Values estimated by a neural network for possibly hypothetical materials (not calculations):

Q: What does ML-r2SCAN+rVV10 give for a-Mg19.5Ge13.4Zn10.4O56.7 (remark: a learned potential made the glass)?
A: The formation energy per atom is -2.2 eV per atom.